Surrogate-model predictions for materials that may not exist (not first-principles results):

With ML-DFT (r2SCAN), we obtain for Zn$_2$Bi$_2$Se$_4$S in Fd$\bar{3}$m (remark: without LO-TO splitting) a maximum zone-center phonon frequency (no LO-TO splitting) of 259 cm^-1. Calculations on C$_6$H$_{12}$BaO$_{14}$P$_2$ in P$\bar{1}$ with ML-r²SCAN+rVV10 (remark: without LO-TO splitting) yield a maximum zone-center phonon frequency (no LO-TO splitting) of 3683 cm^-1. Calculations on GdPaO$_4$ in I4$_1$/a with ML-DFT (r2SCAN) (remark: without LO-TO splitting) yield a maximum zone-center phonon frequency (no LO-TO splitting) of 643 cm^-1. Calculations on Be$_5$N$_2$Te$_2$ in C2/m with ML-DFT (r2SCAN) (remark: without LO-TO splitting) yield a maximum zone-center phonon frequency (no LO-TO splitting) of 892 cm^-1. With ML-r²SCAN+rVV10, we obtain for Li$_2$NiB$_2$Te$_4$S$_2$ in P$\bar{6}$2m (remark: without LO-TO splitting) a maximum zone-center phonon frequency (no LO-TO splitting) of 896 cm^-1. With ML-DFT (r2SCAN), we obtain for KAg3Se2 in C2/m (remark: without LO-TO splitting) a maximum zone-center phonon frequency (no LO-TO splitting) of 176 cm^-1. With ML-DFT (r2SCAN), we obtain for GdYAl3Ga3O12 in P-1 (remark: without LO-TO splitting) a maximum zone-center phonon frequency (no LO-TO splitting) of 795 cm^-1. With ML-r²SCAN+U, we obtain for La$_2$MgMoPbO$_7$ in P2$_1$/c (remark: without LO-TO splitting) a maximum zone-center phonon frequency (no LO-TO splitting) of 678 cm^-1.